Learned estimates of DFT results (not first-principles results).

When ZnZr2N3 (R3m) is calculated with ML-r2SCAN, the resistivity at 300 K is 94 μΩ cm.

When Ga0.1As0.19Te0.12Se0.59 glass is calculated with ML-r²SCAN with HSE06's shift (remark: a learned potential made the glass; this method failed a lab check), the predicted Tauc gap is 1.24 eV.

When the ZnTiO3(0001)–Ni(001) interface is calculated with ML-r²SCAN+rVV10 with HSE06 band edges, the electron barrier is 1.80 eV.

We ran ML-r²SCAN+rVV10 on Si0.4As0.16Se0.44 glass (remark: a learned potential made the glass) and found that its density is 3.44 g/cm³.

We ran ML-r²SCAN+U+rVV10 on Ni2(SeO3)Cl2 (P21/m) and found that its formation energy is -1.02 eV per atom.

When Fm-3m GeTe(110) on Fm-3m PbSe(100) is calculated with ML-r²SCAN+rVV10 (remark: this method failed a lab check), the work of separation is 0.47 J/m².

We ran ML-r2SCAN on a Vac_{W}⁰ center in body-centered cubic tungsten (W-rich chemical potentials) and found that its formation energy is 3.76 eV.

When the P-4m2 Ga2AsP(100) [zincblende (110)]/P-4m2 AlGaAs2(100) [zincblende (110)] heterojunction is calculated with ML-r²SCAN+rVV10 with HSE06 band edges, the valence offset (film less substrate) is 0.12 eV.